Machine-learning estimates, not calculations

tetragonal lead titanate (100) deposited on antimony selenide (101) | estimated r²SCAN+rVV10 | work of separation per unit area 0.47 J/m2
nickel antimonide (10-11) deposited on copper(100) | estimated r²SCAN+rVV10 | work of separation per unit area 2.53 J/m2